According to ML-r2SCAN, quasi-harmonic to first order, TiTaNiN [P-3m1] has an average linear CTE at 300 K (r2SCAN) of 8 ppm/°C.
At the ML-r2SCAN+rVV10, quasi-harmonic to first order level, Ni₇CuLaCa₃ [P3̄m1] shows an average linear CTE at 300 K (r2SCAN) of 13 ppm/°C.
At the ML-r2SCAN, quasi-harmonic to first order level, NiCaO₂ [R3̄m] shows an average linear CTE at 300 K (r2SCAN) of 11 ppm/°C.
According to ML-r2SCAN, TaK₂SbO₆ [R3] has an orientation-averaged linear expansion coefficient α(300 K) of 11 ppm/°C.
At the ML-r2SCAN, quasi-harmonic to first order level, Bi₁₄In₂AsP₇N₈ [P1̄] shows an average linear CTE at 300 K (r2SCAN) of 11 ppm/°C.
At the ML-r2SCAN level, Cr₂B₉P₁₃ [Amm2] shows an orientation-averaged linear expansion coefficient α(300 K) of 4 ppm/°C.
According to ML-r2SCAN, quasi-harmonic to first order, Ca4FeCu4GeP6Ir4 [P-4m2] has an average linear CTE at 300 K (r2SCAN) of 12 ppm/°C.
At the ML-r2SCAN level, Al₂MgSe₄ [Immm] shows an orientation-averaged linear expansion coefficient α(300 K) of 9 ppm/°C.
According to ML-r2SCAN, Ta2Te5As3Se6S4 [R-3] has an orientation-averaged linear expansion coefficient α(300 K) of 17 ppm/°C.
At the ML-r2SCAN, quasi-harmonic to first order level, Cu2BeSnTe4 [I-42m] shows an average linear CTE at 300 K (r2SCAN) of 9 ppm/°C.
According to ML-r2SCAN, Ta₇ScO₁₉ [P6̄c2] has an orientation-averaged linear expansion coefficient α(300 K) of 5 ppm/°C.
According to ML-r2SCAN, PdTe [P63/mmc] has an orientation-averaged linear expansion coefficient α(300 K) of 15 ppm/°C.
According to ML-r2SCAN, quasi-harmonic to first order, CuLiO₂ [Fd3̄m] has an average linear CTE at 300 K (r2SCAN) of 16 ppm/°C.
According to ML-r2SCAN, quasi-harmonic to first order, SnTa₂Hf [P2₁/m] has an average linear CTE at 300 K (r2SCAN) of 7 ppm/°C.
According to ML-r2SCAN+rVV10, quasi-harmonic to first order, InAl2P3 [Cc] has an average linear CTE at 300 K (r2SCAN) of 4 ppm/°C.
At the ML-r2SCAN level, Eu2Ru2O7 [Fd-3m] shows an orientation-averaged linear expansion coefficient α(300 K) of 8 ppm/°C.